{"compound": "Sr₃Y₂O₆", "space_group": "I4/mmm", "method": "ML-r2SCAN", "predicted VBM–CBM gap [eV]": 3.20}